| Compound | Functional | Contact potential [eV] |
|---|---|---|
| Hf3Ge(100)/CuAl2(110) interface | ML-r2SCAN+rVV10 | -0.85 |
| CuMnAs(110)/LiPd(10-10) interface | ML-r2SCAN+rVV10 | -0.41 |
| HfB12(100)/SrRuO3(010) interface, fit 2 | ML-r2SCAN+rVV10 | -0.32 |
| MnBi(10-10)/YMg(111) interface | ML-r2SCAN+rVV10 | 1.73 |